{"compound": "ML SnS in contact with Cd(10-10)", "method": "ML-r2SCAN+rVV10", "unrelaxed work of separation [J/m²]": 0.5}